TiSe2–1L PbI2 interface by ML-r2SCAN+rVV10 => unrelaxed W_sep 0.20 J m-2
amorphous Te53Y22La13Al12 oxide by ML-DFT-r2SCAN (remark: a learned potential made the glass) => total dielectric constant (electronic + ionic) 16.5
ZrPt2S6 (R-3m), (01-12)-oriented surface by ML-DFT-r2SCAN => γ_surf 0.54 J m-2
OsZn4 (Pnnm), migration of the Zn vacancy, path: the easiest by ML-r2SCAN on a learned potential's paths => Em 0.54 eV
ZnInAsSe (Pbca), migration of the As vacancy, ion charge: 2, path: the easiest by ML-r2SCAN on a learned potential's paths => Em 1.31 eV
BaZrO3(100) covered by Ir2P(111) by ML-r2SCAN+rVV10 with HSE06 band edges (remark: this method failed a lab check) => electron Schottky barrier 2.09 eV
amorphous Si82Mg18 oxynitride with 77% N by ML-r2SCAN+rVV10 (remark: a learned potential made the glass) => Young's modulus E 202 GPa
beta-diiron trioxide, O_i by ML-r2SCAN with HSE06 band edges (remark: further charges may be stable) => E(0/+1) - E_VBM 0.95 eV